Task: estimate the ML-r²SCAN+rVV10 with HSE06 band edges result for single-layer α-In2Se3 (octahedral In down) on a ZrN (100) electrode (remark: this method failed a lab check).
Answer: electron injection barrier -0.46 eV

Q: What does ML-r²SCAN+rVV10 with HSE06 band edges give for single-layer SnO on a Pd (100) electrode (remark: this method failed a lab check)?
A: The electron injection barrier is 2.08 eV.

Q: What does ML-r²SCAN+rVV10 with HSE06 band edges give for single-layer SnO on an As (0001) electrode (remark: this method failed a lab check)?
A: The electron injection barrier is 2.04 eV.

Q: What does ML-r²SCAN+rVV10 with HSE06 band edges give for single-layer Bi2Se3 on an Au (100) electrode (remark: this method failed a lab check)?
A: The electron injection barrier is -0.71 eV.

Task: estimate the ML-r²SCAN+rVV10 with HSE06 band edges result for monolayer h-BN on Ti3C2Cl2 (remark: this method failed a lab check).
Answer: electron injection barrier 3.57 eV

Q: What does ML-r²SCAN+rVV10 with HSE06 band edges give for single-layer PdSe2 on a RuAl (110) electrode (remark: this method failed a lab check)?
A: The electron injection barrier is 1.00 eV.

Q: What does ML-r²SCAN+rVV10 with HSE06 band edges give for single-layer InSe on a Ti3C2Cl2 electrode (remark: this method failed a lab check)?
A: The electron injection barrier is 0.56 eV.

Q: What does ML-r²SCAN+rVV10 with HSE06 band edges give for monolayer ZrNCl on Td-WTe2 (remark: this method failed a lab check)?
A: The electron injection barrier is 0.21 eV.